Within ML-r2SCAN meta-GGA, Na3Co(CN)6 (P21/c) is found to have a high-frequency dielectric constant of 2.4.